GeN2 (Pa-3), Cr on Ge's site | an ML model of the study of a defect (r2SCAN, against HSE06's band edges) (remark: further charges may be stable) | defect formation energy E_f (EF at midgap, most favorable chemical potentials) -0.33 eV
Eu1 F6 Fr2 Na1 (Fm-3m) | ML-HSE | predicted bandgap energy 5.01 eV
YN(100) [Fm-3m] covered by Mo2B(101) [I4/mcm] | ML-r2SCAN+rVV10 (remark: this method failed a lab check) | ideal work of separation 2.39 J/m^2
RhAsS (P213) | ML-r²SCAN | G 103 GPa